Machine-learning estimates for materials that may not exist (not calculations).

When Li2AgAlAs2 (space group Ibam) is calculated with ML-hybrid DFT (HSE06), the predicted energy gap is 1.41 eV.
We ran ML-hybrid DFT (HSE06) on substitutional N on the O site in tetragonal K4Ge9O20 (space group I4_1/a) (remark: further charges may be stable) and found that its (-/0) acceptor level above the valence band is 2.36 eV.